Within ML-r2SCAN+rVV10, the AgLaOS(001) (P4/nmm)/InP(100) (F-43m) interface (remark: this method failed a lab check) is found to have a work of separation of 1.64 J m-2.